Formula  Symmetry  System  Theory  Remark  Result
HfCs2I5Cl  No. 107  -  ML-r2SCAN+rVV10  without LO-TO splitting  highest optical phonon frequency at Γ 245 cm-1
Zr3Ag8Bi3Se5  P4/nmm  -  ML-r2SCAN+rVV10  -  shear modulus G 24 GPa
CuDy2KO4  No. 139  -  ML-r2SCAN, quasi-harmonic to first order  -  r²SCAN orientation-averaged coefficient of linear thermal expansion at 300 K 9 10⁻⁶/K
Hf4TlC3Bi  No. 111  -  ML-r2SCAN meta-GGA  -  bulk elastic modulus 110 GPa
Ge16As37Te12Se35 glass (at.%)  -  -  ML-HSE06 hybrid DFT  a learned potential made the glass  predicted bandgap energy with band tails omitted 1.8 eV
NbSe2 (0001) [P6_3/mmc]/BaMg2P2 (10-11) [P-3m1]  -  -  ML-r2SCAN+rVV10  this method failed a lab check  work of separation 0.6 J/m²
In0.1875Ga0.8125As/Al0.0625Ga0.9375As on In0.25Al0.75As(001)  -  -  ML-HSE06 + spin-orbit coupling  this method failed a lab check  valence-band offset (In0.1875Ga0.8125As minus Al0.0625Ga0.9375As) 0.0 eV
Ge25Sb11Se24S40 glass (at.%)  -  -  ML-r2SCAN with HSE06's shift  a learned potential made the glass; this method failed a lab check  predicted optical band gap E_g from the Tauc plot 1.9 eV
BiInNa  No. 129  -  ML-r2SCAN+rVV10  -  predicted E_g 0.0 eV
Al0.57Si0.31Ca0.12O0.93N0.44 glass  -  -  ML-r2SCAN+rVV10  a learned potential made the glass  energy of formation -2.5 eV/atom
ScGa on diamond(111)  -  -  ML-r2SCAN meta-GGA  -  interfacial energy 2.5 J/m²
amorphous Nb54Ta28Hf13Al5 oxide  -  -  ML-r2SCAN+rVV10  a learned potential made the glass  energy of formation -3.0 eV/atom
Ti3MnSr4O12  No. 166  -  ML-HSE06 hybrid DFT  -  optical permittivity ε_opt 5.4
amorphous Sm0.9Al0.1O1.09N0.27–single-layer WSe2 interface  -  -  ML-r2SCAN with hybrid band edges  a learned potential made the glass; this method failed a lab check; 4f levels left out  conduction-edge offset (Sm0.9Al0.1O1.09N0.27 minus WSe2) 2.3 eV
V2O5 (001) [P2_1/m]/GeO2 (10-10) [P3_121]  -  -  ML-r2SCAN+rVV10  this method failed a lab check  work of separation 0.6 J/m²
InLu3GdCeSO8  No. 156  -  ML-r2SCAN meta-GGA  -  static ε_r 18
C8H2Cl2O4Zn  P21/c  -  ML-r2SCAN meta-GGA  -  optical permittivity ε_opt 2.9
Ag2ErTbSe4  No. 35  H interstitial defect, under the most favorable growth conditions for the defect  ML-r2SCAN with HSE06 band edges  further charges may be stable  defect formation enthalpy with the Fermi energy at midgap 1.9 eV
InGaP2 (001) contacted by Lu3Si5  -  -  ML-r2SCAN with HSE06 band edges  this method failed a lab check  electron injection barrier 0.6 eV
Ag2ZnTi2Mg2Y  No. 47  -  ML-r2SCAN, quasi-harmonic to first order  -  r²SCAN orientation-averaged coefficient of linear thermal expansion at 300 K 13 10⁻⁶/K
Al3PtY2  No. 194  -  ML-r2SCAN meta-GGA  -  bulk elastic modulus 105 GPa
single-layer MoSe2 on a Cr (100) electrode  -  -  ML-r2SCAN+rVV10 with HSE06 band edges  this method failed a lab check  electron injection barrier 0.8 eV
P6/mmm MgB2(10-10) on F-43m CdSe(110)  -  -  ML-r2SCAN+rVV10  this method failed a lab check  work of separation 1.2 J/m²
CrCoSe4  No. 10  -  ML-HSE06 hybrid DFT  -  predicted E_g 0.0 eV